Machine-learning estimates, not calculations

{"formula": "cubic carborundum", "sg": "#216", "case": "migration of the In interstitial, 3C, q = +1", "xc": "ML-DFT (r2SCAN)", "migration barrier [eV]": 2.2}
{"formula": "aluminium nitride", "case": "migration of the B interstitial, q = +1", "xc": "ML-predicted DFT (r2SCAN)", "migration barrier [eV]": 1.19}
{"formula": "GaN", "sg": "P63mc", "case": "Ti migration by the interstitial mechanism, wurtzite, charge +1", "xc": "surrogate DFT (r2SCAN)", "migration barrier [eV]": 1.85}
{"formula": "cubic carbon", "sg": "#227", "case": "vacancy-mediated Ca diffusion on the C sublattice, diamond-cubic, q = +2", "xc": "estimated DFT (r2SCAN)", "migration barrier [eV]": 8.43}
{"formula": "magnesia", "case": "migration of the Sb interstitial, q = +3", "xc": "ML-DFT (r2SCAN)", "migration barrier [eV]": 2.31}
{"formula": "hexagonal beryllia", "sg": "#186", "case": "migration of the Cr interstitial, wurtzite, q = 0", "xc": "ML-predicted hybrid DFT (HSE06)", "migration barrier [eV]": 1.07}
{"formula": "aluminium arsenide", "case": "migration of the Ta interstitial, q = +3", "xc": "ML-predicted DFT (r2SCAN)", "migration barrier [eV]": 1.67}
{"formula": "InP", "sg": "F-43m", "case": "H migration by the interstitial mechanism, zinc-blende, charge -1", "xc": "ML-hybrid DFT (HSE06)", "migration barrier [eV]": 1.11}
{"formula": "tetragonal zirconium oxide", "sg": "#137", "case": "migration of the Pt interstitial, tetragonal, q = +2", "xc": "ML-DFT (r2SCAN)", "migration barrier [eV]": 2.26}
{"formula": "tetragonal InGaAs2", "sg": "#115", "case": "migration of the He interstitial, ordered zinc-blende, q = +2", "xc": "ML-estimated DFT (r2SCAN)", "migration barrier [eV]": 0.66}
{"formula": "YOF", "sg": "R-3m", "case": "Ca migration by the interstitial mechanism, rhombohedral, charge +2", "xc": "ML-predicted hybrid DFT (HSE06)", "migration barrier [eV]": 1.89}
{"formula": "cubic SiGe", "sg": "#216", "case": "migration of the Ni interstitial, ordered zinc-blende, q = +2", "xc": "ML-DFT (r2SCAN)", "migration barrier [eV]": 0.65}
{"formula": "monoclinic aluminium oxide", "sg": "#12", "case": "vacancy-mediated Se diffusion on the O sublattice, θ-phase, q = +2", "xc": "estimated hybrid DFT (HSE06)", "migration barrier [eV]": 2.67}
{"formula": "In2O3", "sg": "Ia-3", "case": "C migration by the interstitial mechanism, bixbyite, charge +2", "xc": "ML-estimated DFT (r2SCAN)", "migration barrier [eV]": 1.58}
{"formula": "cubic zinc(II) sulfide", "sg": "#216", "case": "migration of the Sb interstitial, zinc-blende, q = -1", "xc": "estimated DFT (r2SCAN)", "migration barrier [eV]": 0.74}
{"formula": "hexagonal tungsten disulphide", "sg": "#194", "case": "migration of the Mo interstitial, bulk 2H, q = +2", "xc": "estimated DFT (r2SCAN)", "migration barrier [eV]": 1.18}
{"formula": "gallium(III) arsenide", "case": "vacancy-mediated W diffusion on the Ga sublattice, q = 0", "xc": "ML-predicted hybrid DFT (HSE06)", "migration barrier [eV]": 2.33}
{"formula": "tetragonal hafnium orthosilicate", "sg": "#141", "case": "migration of the vanadium interstitial, zircon-type, q = +5", "xc": "ML-predicted DFT (r2SCAN)", "migration barrier [eV]": 1.05}
{"formula": "tetragonal stannous oxide", "sg": "#129", "case": "vacancy-mediated Si diffusion on the O sublattice, tetragonal, q = 0", "xc": "surrogate DFT (r2SCAN)", "migration barrier [eV]": 1.78}
{"formula": "cadmium(II) telluride", "case": "vacancy-mediated F diffusion on the Te sublattice, q = +1", "xc": "estimated DFT (r2SCAN)", "migration barrier [eV]": 1.54}
{"formula": "hexagonal trisilicon tetranitride", "sg": "#176", "case": "migration of the Cr interstitial, β-phase, q = 0", "xc": "ML-hybrid DFT (HSE06)", "migration barrier [eV]": 0.43}
{"formula": "tetragonal stannic oxide", "sg": "#136", "case": "migration of the Fe interstitial, rutile, q = +3", "xc": "estimated hybrid DFT (HSE06)", "migration barrier [eV]": 0.52}
{"formula": "ZrN", "sg": "Fm-3m", "case": "K migration by the vacancy mechanism, rock-salt, on Zr's site, paired with a vacancy of Zr", "xc": "ML-predicted DFT (r2SCAN)", "migration barrier [eV]": 3.7}
{"formula": "trigonal germanium oxide", "sg": "#152", "case": "migration of the C interstitial, α-quartz, q = +2", "xc": "estimated DFT (r2SCAN)", "migration barrier [eV]": 1.23}